Surrogate-model predictions

Task: estimate the ML-r2SCAN+rVV10 result for I41md TaP(001) on P4mm BaTiO3(110) (remark: this method failed a lab check: work of separation).
Answer: ideal work of separation (W_sep) 2.5 J/m^2

Task: estimate the ML-r2SCAN+rVV10 result for Cu3Au(111) on IrSi(011) (MnP structure) (remark: this method has passed no lab check, and failed one on pairs that react).
Answer: separation work 2.9 J/m^2

Q: What does ML-r2SCAN+rVV10 give for P63/mmc Pr(0001) on Fm-3m LaSb(100)?
A: The ideal work of separation (W_sep) is 1.5 J/m^2.

Q: What does ML-r2SCAN+rVV10 give for P2/c InNbO4(010) on P4/nmm LaCuOSe(101)?
A: The ideal work of separation (W_sep) is 0.8 J/m^2.

Q: What does ML-r2SCAN+rVV10 give for I41/amd TiO2(101) on R-3m RbLuSe2(0001)?
A: The ideal work of separation (W_sep) is 0.4 J/m^2.

Q: What does ML-r2SCAN+rVV10 give for a bcc Na(100)/SiC(100) [F4̄3m] stack (remark: this method failed a lab check: work of separation)?
A: The ideal work of separation (W_sep) is 2.4 J/m^2.

Q: What does ML-r2SCAN+rVV10 give for a bcc Mo(110)/trigonal Cs₂PtC₂(101̄0) stack (remark: this method failed a lab check: work of separation)?
A: The ideal work of separation (W_sep) is 0.6 J/m^2.

Task: estimate the ML-r2SCAN+rVV10 result for a cubic ZrMo₂(100)/tetragonal SrMoO₄(001) stack (remark: this method failed a lab check: work of separation).
Answer: ideal work of separation (W_sep) 2.5 J/m^2

Task: estimate the ML-r2SCAN+rVV10 result for a cubic ScAs(100)/tetragonal ThOSe(001) stack (remark: this method failed a lab check: work of separation).
Answer: ideal work of separation (W_sep) 1.1 J/m^2

Q: What does ML-r2SCAN+rVV10 give for a bcc Li(110)/orthorhombic Al₄CO₄(010) stack (remark: this method failed a lab check: work of separation)?
A: The ideal work of separation (W_sep) is 1.1 J/m^2.

Task: estimate the ML-r2SCAN+rVV10 result for Im-3m W(110) on Pm-3m TmTl(111).
Answer: ideal work of separation (W_sep) 3 J/m^2

Q: What does ML-r2SCAN+rVV10 give for a CsCl-type NdCd(100)/hexagonal LaSeF(101̄0) stack (remark: this method failed a lab check: work of separation)?
A: The ideal work of separation (W_sep) is 1.3 J/m^2.

Task: estimate the ML-r2SCAN+rVV10 result for a hexagonal Nb₄AlC₃(0001)/orthorhombic TiGe₂(111) stack.
Answer: ideal work of separation (W_sep) 3.6 J/m^2

Q: What does ML-r2SCAN+rVV10 give for a B₂₇-TiB(001)/cubic SrTiO₃(100) stack (remark: this method failed a lab check: work of separation)?
A: The ideal work of separation (W_sep) is 2.8 J/m^2.

Task: estimate the ML-r2SCAN+rVV10 result for a monoclinic TaS₃(102̄)/tetragonal CuAu(110) stack.
Answer: ideal work of separation (W_sep) 0.8 J/m^2

Q: What does ML-r2SCAN+rVV10 give for a C15 LuIr₂(100)/β-W(100) stack?
A: The ideal work of separation (W_sep) is 5.9 J/m^2.

Task: estimate the ML-r2SCAN+rVV10 result for a NaTl-type LiGa(111)/D0a TaNi₃(001) stack.
Answer: ideal work of separation (W_sep) 2.3 J/m^2

Task: estimate the ML-r2SCAN+rVV10 result for a CsCl-type PrHg(110)/rhombohedral PrAlO₃(101̄4) stack (remark: this method failed a lab check: work of separation).
Answer: ideal work of separation (W_sep) 1.3 J/m^2

Task: estimate the ML-r2SCAN+rVV10 result for a film of TiAl(101) on rock salt-type LiF(001) (remark: this method failed a lab check: a work of adhesion's change between two substrates).
Answer: separation work 0.4 J/m^2

Q: What does ML-r2SCAN+rVV10 give for a cubic GaSb(111)B/rhombohedral Ca₂AsI(0001) stack?
A: The ideal work of separation (W_sep) is 0.3 J/m^2.

Task: estimate the ML-r2SCAN+rVV10 result for a monoclinic CaGa₄O₇(100)/orthorhombic GeSe(100) stack.
Answer: ideal work of separation (W_sep) 0.8 J/m^2

Task: estimate the ML-r2SCAN+rVV10 result for P6422 TaSi2(0001) on Im-3m Nb(110).
Answer: ideal work of separation (W_sep) 4.9 J/m^2

Task: estimate the ML-r2SCAN+rVV10 result for R-3m RbNdO2(0001) on P21/c ZrO2(110).
Answer: ideal work of separation (W_sep) 0.4 J/m^2

Q: What does ML-r2SCAN+rVV10 give for an α-B₆O(011̄2)/orthorhombic Bi₂TeO₆(010) stack?
A: The ideal work of separation (W_sep) is 3.4 J/m^2.

Task: estimate the ML-r2SCAN+rVV10 result for R-3m As(0001) on Fm-3m La(111).
Answer: ideal work of separation (W_sep) 1.7 J/m^2

Q: What does ML-r2SCAN+rVV10 give for R-3m B13C2(01-12) on Pnma SrRuO3(100)?
A: The ideal work of separation (W_sep) is 3 J/m^2.

Task: estimate the ML-r2SCAN+rVV10 result for an antifluorite Ir₂P(111)/trigonal MgAl₂C₂(0001) stack (remark: this method failed a lab check: work of separation).
Answer: ideal work of separation (W_sep) 2.3 J/m^2

Q: What does ML-r2SCAN+rVV10 give for a bcc W(110)/tetragonal La₂Pd₂O₅(100) stack (remark: this method failed a lab check: work of separation)?
A: The ideal work of separation (W_sep) is 1.6 J/m^2.

Task: estimate the ML-r2SCAN+rVV10 result for a ZrSi2-type HfGe₂(001)/monoclinic Al₂O₃(100) stack (remark: this method failed a lab check: work of separation).
Answer: ideal work of separation (W_sep) 0.5 J/m^2

Q: What does ML-r2SCAN+rVV10 give for a wurtz-stannite Cu₂MgSiS₄(010)/cubic BaS(100) stack?
A: The ideal work of separation (W_sep) is 0.5 J/m^2.

Q: What does ML-r2SCAN+rVV10 give for a monoclinic Al₂O₃(100)/tetragonal BaCu₂O₂(001) stack?
A: The ideal work of separation (W_sep) is 0.9 J/m^2.

Q: What does ML-r2SCAN+rVV10 give for a cubic CdSe(110)/olivine-type BeAl₂O₄(010) stack?
A: The ideal work of separation (W_sep) is 0.6 J/m^2.